Estimated by a model fitted to DFT

4H-SiC (P63mc), C_Si-Se_C complex by ML-predicted HSE06 → neutral-state association energy 2.09 eV
monoclinic HfO2 (P21/c), Hf vacancy and interstitial Ni side by side by estimated HSE06 → binding energy (positive if they attract) (v_Hf(-4) + Ni_i(+1) → v_Hf–Ni_i(-3)) 3.35 eV
wurtzite ZnO (P63mc), complex of Hf replacing a Zn atom and In on the Zn site by surrogate HSE06 → binding energy with the Fermi level at the valence band's top -0.87 eV
hexagonal GaN, 1NN complex of substitutional Cu on the Ga site with As on the N sublattice by ML-predicted HSE06 (remark: shallow levels aren't counted) → thermodynamic +3/+2 level above the valence band 0.19 eV
ZrO2 (P21/c), migration of interstitial Ni, monoclinic, charge +3 by ML-estimated r2SCAN → diffusion barrier 3.32 eV
argutite (GeO2), F_i interstitial beside Na in place of one Ge atom by ML-HSE06 → complex binding energy with E_F at the valence band's top 1.32 eV
MgO (Fm-3m), nearest-neighbor pair of substitutional zirconium on the magnesium sublattice and a potassium atom occupying a magnesium site by ML-HSE06 (remark: shallow levels aren't counted) → transition level above valence band (+1/0) 5.16 eV
corundum (Al2O3), Zr on the Al site beside an As_O substitution by ML-predicted HSE06 → binding energy (positive if they attract) (As_O(+4) + Zr_Al(+1) → As_O–Zr_Al(+5)) -1.08 eV